Values estimated by a neural network for materials that may not exist (not first-principles results):

- CdTe (001)–HfSn interface: ML-r2SCAN with HSE06 band edges (remark: this method failed a lab check) barrier height ΦBn 0.3 eV
- β-Ga2O3 (100)–Tm interface: ML-r2SCAN with HSE06 band edges (remark: this method failed a lab check; 4f levels left out) barrier height ΦBn 0.1 eV
- InP (100)–LaH2 interface: ML-r2SCAN with HSE06 band edges (remark: this method failed a lab check) barrier height ΦBn 0.0 eV
- AlN (10-10)–Hf5Ga3 interface: ML-r2SCAN with HSE06 band edges (remark: this method failed a lab check) barrier height ΦBn 2.4 eV